melt-quenched amorphous Ba32.2Ca23.3O22.2N22.2 | ML-r2SCAN (remark: a learned potential made the glass) | static relative permittivity ε_r 18.7
amorphous Mg60Cr40 oxynitride with 32% N | ML-r2SCAN (remark: a learned potential made the glass) | static relative permittivity ε_r 13.9
melt-quenched amorphous molybdenum-silicon (17 at.% Mo and 83 at.% Si, density 2.298 g/cm³) | ML-r2SCAN (remark: a learned potential made the glass) | static relative permittivity ε_r 18.5
amorphous silicon magnesium lanthanum oxide (Mg/(Si+Mg+La) = 0.13, La/(Si+Mg+La) = 0.05) | ML-r2SCAN (remark: a learned potential made the glass) | static relative permittivity ε_r 5.30
amorphous Al47Si44Zr9 oxynitride with 21% N | ML-r2SCAN (remark: a learned potential made the glass) | static relative permittivity ε_r 8.2
amorphous Ge80Ga14Zn6 oxide | ML-r2SCAN (remark: a learned potential made the glass) | static relative permittivity ε_r 6.84
melt-quenched amorphous Hf22.7Al9.4Zr2.8O65.1 | ML-r2SCAN (remark: a learned potential made the glass) | static relative permittivity ε_r 17.0
melt-quenched amorphous Zr21.3Si9.7Ti2.3O66.7 | ML-r2SCAN (remark: a learned potential made the glass) | static relative permittivity ε_r 15.8